Approximate values: calculated results with some random noise added.

The valence offset (film less substrate) for CdTe(110) on top of HgCdO2(100), according to approximate r²SCAN+rVV10 with HSE06 band edges, is about 1.0 eV.
Our approximate r²SCAN+rVV10 with HSE06 band edges estimate of the electron barrier from the lower sheet into the upper for 1L-WS2/1L-SbI3 is 0.90 eV.
The approximate r2SCAN meta-GGA valence band offset (Si0.75Ge0.25 less Si) for the Si0.75Ge0.25/Si(001) interface (remark: the alloy is an ordered stand-in) is about 0.13 eV.
The short answer is that the approximate r²SCAN+rVV10 with HSE06 band edges electron barrier from the lower sheet into the upper for 1L-WS2/1L-PtTe2 is about 0.0 eV.
